crystal, space group, theory, result
FeBi12O20, #23, ML-r2SCAN+U and HSE06, high-frequency dielectric constant ε∞ 5.71
Rb4Be4SiO8, P21/c, ML-DFT-r2SCAN, high-frequency dielectric constant ε∞ 2.62
Cu3TaO4, R-3, ML-DFT-r2SCAN, high-frequency dielectric constant ε∞ 6.35
Ba4AsO7, #94, ML-DFT-HSE06, high-frequency dielectric constant ε∞ 3.65
Mn4K2Ge3Te4O24, #11, ML-r2SCAN+U and HSE06, high-frequency dielectric constant ε∞ 3.57
LaKTe2, #166, ML-r2SCAN and HSE06, high-frequency dielectric constant ε∞ 5.53
Sc3SbS6, P21/m, ML-r2SCAN and r2SCAN+rVV10, high-frequency dielectric constant ε∞ 8.7
W2Li12SrK2O14, #128, ML-r2SCAN and HSE06, high-frequency dielectric constant ε∞ 3.09
CuAl3O6, Pna21, ML-DFT-r2SCAN, high-frequency dielectric constant ε∞ 5.36
Nb2ZrNi4Sb4, I-42m, ML-DFT-r2SCAN, high-frequency dielectric constant ε∞ 19.1
YGd2Li2NaCl12, #1, ML-r2SCAN and r2SCAN+rVV10, high-frequency dielectric constant ε∞ 2.91
AlKSiO4, #173, ML-DFT-r2SCAN, high-frequency dielectric constant ε∞ 2.36
W2FeRbO8, #164, ML-DFT-HSE06, high-frequency dielectric constant ε∞ 3.07
TiSrO3, #15, ML-DFT-r2SCAN, ion-clamped dielectric constant (r²SCAN) 3.45
LiNi2O5P, #9, ML-r2SCAN+U and HSE06, high-frequency dielectric constant ε∞ 3.29
HfSrN2, #5, ML-DFT-r2SCAN, high-frequency dielectric constant ε∞ 5.79
BaP3O8, #9, ML-r2SCAN+U and HSE06, high-frequency dielectric constant ε∞ 2.54
PbH3SBr3, Cm, ML-DFT-HSE06, high-frequency dielectric constant ε∞ 4.04
KBa5Ti5NbO18, Pmmm, ML-DFT-r2SCAN, high-frequency dielectric constant ε∞ 5.51
Pt2SiS2, #60, ML-DFT-r2SCAN, ion-clamped dielectric constant (r²SCAN) 15.1
ordered CdGa0.875Al0.125AsS, #1, ML-DFT-r2SCAN, ion-clamped dielectric constant (r²SCAN) 8.1
Tl2GeHfS4, #15, ML-DFT-HSE06, high-frequency dielectric constant ε∞ 8.9
Tl3GeNbO5, #8, ML-DFT-HSE06, high-frequency dielectric constant ε∞ 6.38
Zn2SiTe4, #82, ML-r2SCANh, high-frequency dielectric constant ε∞ 8.2
PtCa3Se4, #217, ML-DFT-HSE06, high-frequency dielectric constant ε∞ 7.19
BiMg3Li3Te6, #148, ML-DFT-r2SCAN, high-frequency dielectric constant ε∞ 8.00
PuLa2Tl3Te6, #12, ML-r2SCANh, high-frequency dielectric constant ε∞ 8.1
RaSiS3, #9, ML-DFT-r2SCAN, ion-clamped dielectric constant (r²SCAN) 4.36
InLi5S4, #11, ML-DFT-r2SCAN, ion-clamped dielectric constant (r²SCAN) 4.23
AlBePSe, #31, ML-DFT-r2SCAN, ion-clamped dielectric constant (r²SCAN) 6.51
BeB2O4, #60, ML-r2SCAN and HSE06, high-frequency dielectric constant ε∞ 2.58
ZnSrSiS4, #144, ML-DFT-r2SCAN, high-frequency dielectric constant ε∞ 4.73